# A fitted model's guesses for possibly hypothetical materials

We ran ML-HSE06 + SOC on an AlAs1−xPx (x = 0.0625)/In0.1875Al0.0625Ga0.75As0.25P0.75 heterostructure, strained to AlP (001) (remark: this method failed a lab check) and found that its CBO (second layer relative to the first layer) is 0.42 eV.
When MgS0.25Se0.625Te0.125/GaAs0.1875Sb0.8125 on InP(001) is calculated with ML-HSE06 + SOC (remark: this method failed a lab check), the CBO (second layer relative to the first layer) is -0.28 eV.
We ran ML-r²SCAN on a dilute Co solute in Sn [I41/amd] and found that its ΔH_sol (elemental solute reference) is 1.30 eV.
When the TiAl3(110) surface [Fm-3m, No. 225] is calculated with an ML model of the study of adsorption in HSE06+D4 (starting from r2SCAN's structures), the adsorption energy ΔE_H calculated with HSE06+D4 is -0.56 eV.
When Hf12Ta3CrC16 [Im-3m] is calculated with ML-r²SCAN, the compression modulus is 262 GPa.
When the polar orthorhombic ZrO2(100)/tetragonal Sr4As2O(001) heterojunction is calculated with ML-r2SCAN+rVV10 with HSE06 band edges, the VBO (film relative to the substrate) is -3.56 eV.
When InGaP2(110) with a RhTe overlayer is calculated with ML-r2SCAN with HSE06 band edges (remark: this method failed a lab check), the Φ_Bn is 0.96 eV.
When a SrTiO3/SrxPb1−xTiO3 (x = 0.5) heterostructure, strained to SrHfO3 (001) is calculated with an ML model of a dielectric-dependent hybrid + SOC (remark: this method failed a lab check), the CBO (second layer relative to the first layer) is -0.10 eV.
When the (100) surface of Ga2O3 [Im-3m] (from the bulk band edges) is calculated with ML-HSE06, the VBM depth below vacuum is 7.93 eV.
When C9H11AlO2Se [P-1] is calculated with ML-r2SCAN+rVV10, the compression modulus is 10.3 GPa.
We ran ML-r²SCAN on Y2MgZn7 [P-4m2, No. 115] and found that its E_form is -0.31 eV/atom.
We ran ML-r²SCAN on ZrWMoO8 [R3] and found that its E_form is -2.59 eV/atom.
When a neutral N monovacancy in W3SiN6 [P-31m, No. 162] (N-rich regime) is calculated with ML-r²SCAN, the defect formation enthalpy ΔH_f is 2.29 eV.
When Ba2Sr4Y3Mn6O21 [P-6m2, No. 187] is calculated with ML-HSE06, the predicted VBM–CBM gap is 0.03 eV.
When the TiNb3N2O2(100) surface [Pca2_1, No. 29] is calculated with ML-RPBE, the RPBE ΔE_ads(*O) is -1.56 eV.
We ran ML-r²SCAN on U4CuPd3C4O4 [P-1, No. 2] and found that its predicted VBM–CBM gap is 0.00 eV.
We ran ML-r²SCAN on Hf and Zr on each other's sites in HfZr3 [Imm2] (charge: 0) and found that its total energy change on exchanging the positions of two nearby atoms is 0.09 eV.
When the Pd6Au5In(013) surface [Immm, No. 71] is calculated with ML-r2SCAN+rVV10, the workfunction is 5.08 eV.
We ran ML-r2SCAN+U+rVV10 on the SrAlH3(02-21) surface [R-3, No. 148] and found that its VBM depth below vacuum is 4.03 eV.
We ran ML-r²SCAN on amorphous (La2O3)0.6(Bi2O3)0.32(Nb2O5)0.08 (remark: a learned potential made the glass) and found that its static relative permittivity is 23.9.
When amorphous SiO2/HfO2 with an oxide layer of 75% Tl and 25% Zr is calculated with ML-r²SCAN (remark: a learned potential made the glass; this method failed a lab check; the HfO2 is largely crystalline), the V_t shift is -0.977 V.
We ran ML-HSE06 on Cd2GaAgTeSe6 [Imm2, No. 44] and found that its E_form is -0.45 eV/atom.
When GaN(0001) with a Mg overlayer is calculated with ML-r²SCAN, the interfacial energy is -0.52 J m⁻².
When Ga8Ru7Te2 [Pma2, No. 28] is calculated with ML-r²SCAN, the predicted VBM–CBM gap is 0.00 eV.